Estimated by a model fitted to DFT

According to ML-estimated r²SCAN+rVV10, hexagonal Ru(0001)/trigonal Ac₂O₃(0001) (remark: this method failed a lab check: work of separation) has a work of separation of 1.7 J/m².
At the ML-estimated r²SCAN+rVV10 level, trigonal SrMg₂As₂(0001)/cubic GaSb(111)A shows a work of separation of 0.9 J/m².
At the ML-estimated r²SCAN+rVV10 level, cubic Ni₃Si(111)/cubic Ni₃Ge(100) shows a work of separation of 4.8 J/m².
At the ML-estimated r²SCAN+rVV10 level, P42/mnm GeO2(100) on R-3m Ba3V2O8(01-15) shows a work of separation of 0.8 J/m².
At the ML-estimated r²SCAN+rVV10 level, hexagonal Cr₂AlC(0001)/cubic InTe(100) shows a work of separation of 2.5 J/m².
At the ML-estimated r²SCAN+rVV10 level, Cmce KO(111) on Pnma SrCaGe(001) shows a work of separation of 0.9 J/m².
At the ML-estimated r²SCAN+rVV10 level, cubic LaZn(110)/tetragonal TaAs(103) shows a work of separation of 2.2 J/m².
According to ML-estimated r²SCAN+rVV10, Ta(110)/ZnF₂(110) (remark: this method failed a lab check: a work of adhesion's change between two substrates) has a work of separation of 1.4 J/m².
At the ML-estimated r²SCAN+rVV10 level, cubic Pd(100)/hexagonal NbGe₂(101̄1) shows a work of separation of 3.9 J/m².
At the ML-estimated r²SCAN+rVV10 level, rhombohedral Sb(0001)/orthorhombic ZrGe₂(001) shows a work of separation of 0.7 J/m².
At the ML-estimated r²SCAN+rVV10 level, orthorhombic Co₂Si(001)/tetragonal MoO₂(100) shows a work of separation of 2.1 J/m².
According to ML-estimated r²SCAN+rVV10, Pm-3m ScPt(110) on R-3m NaInSe2(10-14) (remark: this method failed a lab check: work of separation) has a work of separation of 1.2 J/m².